# Output of a DFT surrogate for possibly hypothetical materials (not simulated directly)

Within ML-HSE06 + spin-orbit coupling, the In0.375Ga0.625As0.875Sb0.125/GaSb0.4375As0.5625 interface, strained to AlAs (001) (remark: this method failed a lab check) is found to have an electron barrier from In0.375Ga0.625As0.875Sb0.125 into GaAs0.5625Sb0.4375 of 0.47 eV.

Within ML-HSE06 + spin-orbit coupling, the InP/MgS interface, strained to GaAs (110) (remark: this method failed a lab check) is found to have an electron barrier from InP into MgS of 0.76 eV.

the AlSb0.1875P0.8125/InP interface, strained to GaAs (001) was studied in ML-HSE06 + spin-orbit coupling (remark: this method failed a lab check), where its electron barrier from AlP0.8125Sb0.1875 into InP equals -0.01 eV.

Al0.875Ga0.125Sb/In0.75Al0.1875Ga0.0625As on In0.9375Al0.0625As0.4375Sb0.5625(001) was studied in ML-HSE06 + spin-orbit coupling (remark: this method failed a lab check), where its electron barrier from Al0.875Ga0.125Sb into In0.75Al0.1875Ga0.0625As equals -1.21 eV.

the Ga0.3125Al0.6875Sb/Al0.4375In0.5625P interface, strained to In0.75Al0.25As (001) was studied in ML-HSE06 + spin-orbit coupling (remark: this method failed a lab check), where its electron barrier from Al0.6875Ga0.3125Sb into In0.5625Al0.4375P equals -0.41 eV.

Within ML-HSE06 + spin-orbit coupling, the Ge0.90625Si0.09375/Si0.0625Ge0.90625Sn0.03125 interface, strained to Si0.5Ge0.5 (001) (remark: this method failed a lab check) is found to have an electron barrier from Si0.09375Ge0.90625 into Si0.0625Ge0.90625Sn0.03125 of -0.02 eV.

the MgSe0.0625S0.9375/Hg0.0625Cd0.9375S0.3125Se0.6875 interface, strained to InP (001) was studied in ML-HSE06 + spin-orbit coupling (remark: this method failed a lab check), where its electron barrier from MgS0.9375Se0.0625 into Hg0.0625Cd0.9375S0.3125Se0.6875 equals -1.55 eV.

Within ML-HSE06 + spin-orbit coupling, Ge0.9375Sn0.0625/Si0.15625Ge0.84375 on Si(001) (remark: this method failed a lab check) is found to have an electron barrier from Ge0.9375Sn0.0625 into Si0.15625Ge0.84375 of -0.01 eV.

Within ML-HSE06 + spin-orbit coupling, the Al0.25In0.75P/ZnSe interface, strained to InSb (001) (remark: this method failed a lab check) is found to have an electron barrier from In0.75Al0.25P into ZnSe of -0.08 eV.

the Al0.8125In0.1875P/GaP0.625As0.375 interface, strained to GaAs (001) was studied in ML-HSE06 + spin-orbit coupling (remark: this method failed a lab check), where its electron barrier from In0.1875Al0.8125P into GaAs0.375P0.625 equals 0.35 eV.

GaAs/Al0.625Ga0.375As on AlP0.8125Sb0.1875(001) was studied in ML-HSE06 + spin-orbit coupling (remark: this method failed a lab check), where its electron barrier from GaAs into Al0.625Ga0.375As equals 0.13 eV.

the GaP0.25As0.75/Al0.625In0.375P interface, strained to GaAs (001) was studied in ML-HSE06 + spin-orbit coupling (remark: this method failed a lab check), where its electron barrier from GaAs0.75P0.25 into In0.375Al0.625P equals -0.10 eV.

the InP/In0.9375Al0.0625As0.6875P0.3125 interface, strained to InAs0.4375P0.5625 (001) was studied in ML-HSE06 + spin-orbit coupling (remark: this method failed a lab check), where its electron barrier from InP into In0.9375Al0.0625As0.6875P0.3125 equals -0.24 eV.

GaAs0.875P0.125/In0.125Al0.8125Ga0.0625As on GaAs(001) was studied in ML-HSE06 + spin-orbit coupling (remark: this method failed a lab check), where its electron barrier from GaAs0.875P0.125 into In0.125Al0.8125Ga0.0625As equals 0.10 eV.

Within ML-HSE06 + spin-orbit coupling, MgS0.375Se0.5625Te0.0625/In0.25Al0.75As0.375Sb0.625 on GaAs0.25Sb0.75(001) (remark: this method failed a lab check) is found to have an electron barrier from MgS0.375Se0.5625Te0.0625 into In0.25Al0.75As0.375Sb0.625 of 0.16 eV.

Within ML-HSE06 + spin-orbit coupling, the Al0.75In0.25P/In0.1875Al0.8125As0.125P0.875 interface, strained to InAs (001) (remark: this method failed a lab check) is found to have an electron barrier from In0.25Al0.75P into In0.1875Al0.8125As0.125P0.875 of -0.01 eV.